Surrogate-model predictions

Task: estimate the surrogate HSE06 result for Fe substituting for Ga immediately neighbouring the K-on-Ga substitution in β-Ga2O3.
Answer: energy released by the reaction Fe_Ga(0) + K_Ga(0) → Fe_Ga–K_Ga(0) 0.43 eV

Q: What does surrogate HSE06 give for a Bi_Si substitution paired with Ca substituting for Si in silicon?
A: The binding energy associated with Bi_Si(+1) + Ca_Si(-2) → Bi_Si–Ca_Si(-1) is 1.14 eV.

Task: estimate the ML-estimated HSE06 result for F on O's site next to S on O's site in cuprite Cu2O.
Answer: energy lowering upon pairing, F_O(-1) + S_O(0) → F_O–S_O(-1) 0.19 eV

Q: What does ML-HSE06 give for Li on Zn's site next to Te on O's site in wurtzite ZnO (space group P63mc)?
A: The binding energy (positive if they attract) (Li_Zn(-1) + Te_O(+1) → Li_Zn–Te_O(0)) is 1.38 eV.

Task: estimate the ML-HSE06 result for one Ta atom in place of a host Zn atom as a nearest neighbour of As at a site normally held by Zn in zinc-blende ZnSe.
Answer: complex binding energy for total charge +1 0.29 eV

Task: estimate the ML-estimated HSE06 result for the Fe_Si-Mn_Si pair in HfSiO4 (space group I41/amd).
Answer: binding energy (positive if they attract) (Fe_Si(-1) + Mn_Si(-1) → Fe_Si–Mn_Si(-2)) 0.03 eV

Task: estimate the ML-HSE06 result for La at a site normally held by Hf with an extra Be atom between lattice sites as its nearest neighbour in polar orthorhombic HfO2.
Answer: binding energy (positive if they attract) (between neutral defects) 3.32 eV

Task: estimate the estimated HSE06 result for interstitial nickel beside interstitial chlorine in bulk 2H-WSe2.
Answer: binding energy in the neutral charge state 0.33 eV